# Machine-learning estimates for possibly hypothetical materials

Co3 Sb4 U3 in I$\bar{4}$3d
functional: ML-r2SCAN
lowest plasmon energy ħω_pl: 17 eV

Mg7 Pt3 in Im$\bar{3}$m
functional: ML-r2SCAN
lowest plasmon energy ħω_pl: 12 eV

Ag1 As1 Mg1 in F$\bar{4}$3m
functional: ML-r2SCAN
lowest plasmon energy ħω_pl: 13 eV

RbMn2As2 in I4/mmm
functional: ML-r2SCAN
lowest plasmon energy ħω_pl: 10 eV

Ca4 Ti3 in R$\bar{3}$
functional: ML-r2SCAN
lowest plasmon energy ħω_pl: 10 eV

Ir1 Nb6 Sb1 in Pm$\bar{3}$
functional: ML-r2SCAN
lowest plasmon energy ħω_pl: 20 eV

Ag1 Ca4 Zn1 in P4/mmm
functional: ML-r2SCAN
lowest plasmon energy ħω_pl: 9 eV

EuZn2 in Imma
functional: ML-r2SCAN
lowest plasmon energy ħω_pl: 12 eV

Hf3 Mo3 V1 W1 in Immm
functional: ML-r2SCAN
lowest plasmon energy ħω_pl: 14 eV

Al4 Co1 Na1 in Pmma
functional: ML-r2SCAN
lowest plasmon energy ħω_pl: 15 eV

Rh1 Y3 Zn8 in R3m
functional: ML-r2SCAN
lowest plasmon energy ħω_pl: 13 eV

La2 Mg3 Mn2 Zn1 in Cm
functional: ML-r2SCAN
lowest plasmon energy ħω_pl: 12 eV

Ga4 Pt2 Y3 in C2/m
functional: ML-r2SCAN
lowest plasmon energy ħω_pl: 14 eV

AgZr4Se8 in F-43m
functional: ML-r2SCAN
lowest plasmon energy ħω_pl: 5 eV

Ca1 In2 Pt2 in P2$_1$/m
functional: ML-r2SCAN
lowest plasmon energy ħω_pl: 11 eV

Hf3ZrTi4Zn8 in P4/mmm
functional: ML-r2SCAN
lowest plasmon energy ħω_pl: 15 eV